Estimated by a model fitted to DFT

According to estimated hybrid DFT (HSE06), the W_Ti–Nb_Ti center in anatase (titanium dioxide) has a binding energy (positive if they attract) (Fermi level at mid-gap) of -0.12 eV.
At the estimated hybrid DFT (HSE06) level, Sc on Hf's site next to Ta on Hf's site in monoclinic HfO2 (P21/c) shows a binding energy (positive if they attract) (Fermi level at mid-gap) of 0.29 eV.
According to surrogate hybrid DFT (HSE06), the V_Mg–Sr_Mg center in magnesium oxide (MgO) has a binding energy (positive if they attract) (Sr_Mg(0) + v_Mg(-2) → Sr_Mg–v_Mg(-2)) of 0.45 eV.
According to estimated hybrid DFT (HSE06), the Li_i–Si_Ga center in gallium nitride (GaN) has a binding energy (positive if they attract) (Si_Ga(+1) + Li_i(+1) → Si_Ga–Li_i(+2)) of -0.5 eV.
According to estimated hybrid DFT (HSE06), Ca migration by the vacancy mechanism in SiC (F-43m) (3C, on Si's site, paired with a vacancy of Si, charge -4) has a migration barrier of 4.18 eV.
According to ML-predicted hybrid DFT (HSE06), the Ti_Ga–Te_O center in beta-gallium oxide has a binding energy (positive if they attract) (Te_O(+4) + Ti_Ga(+1) → Te_O–Ti_Ga(+5)) of -0.94 eV.
At the surrogate hybrid DFT (HSE06) level, C on O's site next to O on Zr's site in monoclinic ZrO2 (P21/c) shows a binding energy (positive if they attract) (C_O(0) + O_Zr(0) → C_O–O_Zr(0)) of 4.71 eV.
At the ML-hybrid DFT (HSE06) level, the O_i–Sn_Al center in α-alumina (R-3c) shows a binding energy (positive if they attract) (Sn_Al(+1) + O_i(+1) → Sn_Al–O_i(+2)) of -0.35 eV.
According to surrogate hybrid DFT (HSE06), interstitial Cu next to interstitial Si in alpha-quartz SiO2 (P3221) has a binding energy (positive if they attract) (Cu_i(+1) + Si_i(-1) → Cu_i–Si_i(0)) of 2.81 eV.
At the estimated hybrid DFT (HSE06) level, the Se_Si–Pd_Si center in silicon (Si) shows a binding energy (positive if they attract) (Pd_Si(0) + Se_Si(+2) → Pd_Si–Se_Si(+2)) of 1.06 eV.
According to estimated DFT (r2SCAN), interstitial Ge diffusion in bulk 2H-tungsten diselenide (charge state 0) has a migration barrier of 0.93 eV.
At the ML-DFT (r2SCAN) level, interstitial vanadium diffusion in gallium phosphide (GaP) (charge state +1) shows a migration barrier of 1 eV.
At the ML-DFT (r2SCAN) level, interstitial Sn diffusion in orthorhombic disilicon dinitride oxide (charge state 0) shows a migration barrier of 0.85 eV.
According to ML-predicted hybrid DFT (HSE06), Cl on S's site next to Sr on W's site in 2H-WS2 (P63/mmc) has a binding energy (positive if they attract) (Cl_S(+1) + Sr_W(0) → Cl_S–Sr_W(+1)) of 1.01 eV.
According to ML-predicted hybrid DFT (HSE06), Mo on Ge's site next to Si on O's site in alpha-quartz GeO2 (P3121) (remark: shallow levels aren't counted) has a transition level above valence band (+1/0) of 3.3 eV.
According to ML-hybrid DFT (HSE06), the V_Hf–Sc_Zr center in ordered Hf0.5Zr0.5O2 (Pc) (ordered alloy) (remark: shallow levels aren't counted) has a transition level above valence band (0/-1) of 1.12 eV.
According to estimated hybrid DFT (HSE06), the F_i–Be_i center in germanium (Ge) has a binding energy (positive if they attract) (Be_i(0) + F_i(-1) → Be_i–F_i(-1)) of 0.47 eV.
According to surrogate DFT (r2SCAN), Fe migration by the interstitial mechanism in C (Fd-3m) (diamond-cubic, charge +1) has a migration barrier of 1.23 eV.
At the ML-hybrid DFT (HSE06) level, the Li_In–Fe_In center in indium phosphide (InP) shows a binding energy (positive if they attract) (Fe_In(0) + Li_In(0) + h⁺ → Fe_In–Li_In(+1)) of 0.32 eV.
According to ML-hybrid DFT (HSE06), Si on O's site next to W on Al's site in rhombohedral LaAlO3 (R-3c) has a binding energy (positive if they attract) (Si_O(+4) + W_Al(+3) → Si_O–W_Al(+7)) of -1.46 eV.
At the ML-estimated hybrid DFT (HSE06) level, the Sr_Al–Hf_Al center in aluminum nitride (AlN) (remark: shallow levels aren't counted) shows a transition level above valence band (+1/0) of 0.82 eV.
According to ML-predicted hybrid DFT (HSE06), Fe on Zn's site next to Mo on Zn's site in wurtzite ZnO (P63mc) has a binding energy (positive if they attract) (Fe_Zn(+1) + Mo_Zn(+3) → Fe_Zn–Mo_Zn(+4)) of -1.16 eV.
At the ML-predicted hybrid DFT (HSE06) level, the Ta_Ga–Mg_In center in CuAu-I ordered In0.5Ga0.5As (P-4m2) (ordered alloy) (remark: shallow levels aren't counted) shows a transition level above valence band (+1/0) of 0.61 eV.
According to ML-hybrid DFT (HSE06), Ta on Sc's site next to interstitial F in cubic Sc2O3 (Ia-3) (remark: shallow levels aren't counted) has a transition level above valence band (+2/+1) of 0.58 eV.